Compound; Functional; Free energy of segregation to grain boundaries [eV]
Pt in Al at 750 K; ML-r2SCAN; -0.56
Cu with Be in solid solution (500 K); ML-r2SCAN; -0.41
N in hcp Co at 550 K; ML-r2SCAN; -0.53
Ru with Mo in solid solution (550 K); ML-r2SCAN; -0.16
Pt with Au in solid solution (650 K); ML-r2SCAN; -0.16
Au with Tc in solid solution (700 K); ML-r2SCAN; -0.10
Pt with Re in solid solution (600 K); ML-r2SCAN; -0.01
Nb in Al at 700 K; ML-r2SCAN; -0.37
Pd with S in solid solution (850 K); ML-r2SCAN; -1.03
Mg in Cu at 850 K; ML-r2SCAN; -0.44
Ag with In in solid solution (450 K); ML-r2SCAN; -0.14
Ru with Bi in solid solution (700 K); ML-r2SCAN; -1.04
Rh with Zr in solid solution (650 K); ML-r2SCAN; -0.55
Zn in Ni at 400 K; ML-r2SCAN; -0.18
Ti with H in solid solution (900 K); ML-r2SCAN; 0.01
Ni with As in solid solution (750 K); ML-r2SCAN; -0.62
Sc in Ni at 700 K; ML-r2SCAN; -0.92
Ni with Ru in solid solution (700 K); ML-r2SCAN; -0.23
Cl in W at 550 K; ML-r2SCAN; -2.81
Al with Pd in solid solution (500 K); ML-r2SCAN; -0.38
Ta with Sn in solid solution (450 K); ML-r2SCAN; -0.46
Ag with F in solid solution (550 K); ML-r2SCAN; -0.62
Au in Pt at 900 K; ML-r2SCAN; -0.14
W with I in solid solution (750 K); ML-r2SCAN; -2.34